# Learned estimates of DFT results for real and hypothetical materials

Compound & Space group & Functional & Electron effective mass m* [mₑ] \\
\hline
LiMo2O5(VO4) & C2/c, No. 15 & ML-DFT-r2SCAN & 3.1 \\